Approximate values from a learned model for real and hypothetical materials:

ML-r²SCAN+rVV10 with HSE06 band edges gives C2/c Ba2ZnO3(001) on P-4m2 AlInP2(100) [zincblende (110)] a ΔEv (film relative to the substrate) of -1.83 eV.